Properties predicted by machine learning for materials that may not exist (not simulated directly).

[ML-r²SCAN] Ba2O13Sb4Sc2Se2 (#162): CBM effective mass = 0.7 m0
[ML-r²SCAN+rVV10] CdCs2I4 (#11): CBM effective mass = 0.4 m0
[ML-r²SCAN+U] F6Ni3O6Sb4 (#217): CBM effective mass = 1.1 m0
[ML-r²SCAN] Ge2O3 (R-3c): CBM effective mass = 0.9 m0
[ML-r²SCAN+rVV10] AgSc2O2(PO4) (P21/c): CBM effective mass = 1.1 m0
[ML-r²SCAN+rVV10] K3VS4 (P-43m): CBM effective mass = 3 m0
[ML-r²SCAN+rVV10] C4H11AuAlIP2 (#2): CBM effective mass = 1.0 m0
[ML-r²SCAN+rVV10] AlGe2Sb (#146): CBM effective mass = 0.27 m0